ML-r2SCAN and r2SCAN+rVV10 predicts that CaYAgSe₃ (space group Cmcm) has an electronic permittivity of 7.04.

ML-HSE06, on the structure from r2SCAN+rVV10 predicts that stannous selenide (space group Pnma) has an electronic permittivity in HSE06 of 14.5.